Values estimated by a neural network (not first-principles results).

- cubic AlAs(100) with a columbite CaNb₂O₆(010) overlayer: ML-r2SCAN+rVV10 (remark: this method failed a lab check) work of separation W_sep 1.3 J/m^2
- tetragonal MgF₂(100) with a zinc-blende ZnTe(110) overlayer: ML-r2SCAN+rVV10 (remark: this method failed a lab check) work of separation W_sep 0.2 J/m^2
- cubic SrS(100) with a trigonal SiTe₂(0001) overlayer: ML-r2SCAN+rVV10 (remark: this method failed a lab check) work of separation W_sep 0.3 J/m^2
- rhombohedral MoS₂(0001) with an orthorhombic PbCl₂(101) overlayer: ML-r2SCAN+rVV10 (remark: this method failed a lab check) work of separation W_sep 0.2 J/m^2
- cubic InP(100) with a hcp Tl(0001) overlayer: ML-r2SCAN+rVV10 (remark: this method failed a lab check) work of separation W_sep 1.0 J/m^2
- fcc Pd(100) with an orthorhombic LaRh(010) overlayer: ML-r2SCAN+rVV10 (remark: this method failed a lab check) work of separation W_sep 3.2 J/m^2
- tetragonal BaTe₃(001) with a cubic SrZrO₃(110) overlayer: ML-r2SCAN+rVV10 (remark: this method failed a lab check) work of separation W_sep 0.6 J/m^2
- cubic YPt₃(100) with a bcc V(100) overlayer: ML-r2SCAN+rVV10 (remark: this method failed a lab check) work of separation W_sep 5.6 J/m^2
- monoclinic ScAl₃N₄(010) [wurtzite (11-20)] with a β-Mo₂N(001) overlayer: ML-r2SCAN+rVV10 (remark: this method failed a lab check) work of separation W_sep 2.6 J/m^2
- tetragonal HfH₂(101) with a cubic ScPt₃(100) overlayer: ML-r2SCAN+rVV10 (remark: this method failed a lab check) work of separation W_sep 3.9 J/m^2
- hexagonal MoTe₂(0001) with a bcc Nb(110) overlayer: ML-r2SCAN+rVV10 (remark: this method failed a lab check) work of separation W_sep 1.5 J/m^2
- P63mc InN(10-10) on P42/nmc ZrO2(101), fit 2: ML-r2SCAN+rVV10 (remark: this method failed a lab check) work of separation W_sep 1.4 J/m^2